ML-r2SCAN with HSE06 band edges predicts that an aluminum dopant on a silicon site in La2O7Si2 [P-1, No. 2] (remark: further charges may be stable) has an acceptor level (0/-1) above E_v of 1.26 eV.
ML-HSE06 predicts that a boron dopant on a carbon site in C12H11NO6 [P-1, No. 2] (remark: further charges may be stable) has an acceptor level (0/-1) above E_v of 1.95 eV.
ML-HSE06 gives interstitial As in CdGeAs2 [I-42d] (remark: further charges may be stable) an acceptor level (0/-1) above E_v of 0.60 eV.
ML-r2SCAN with HSE06 band edges predicts that a niobium dopant on a tin site in CaH6Sn [R-3, No. 148] (remark: further charges may be stable) has an acceptor level (0/-1) above E_v of 3.10 eV.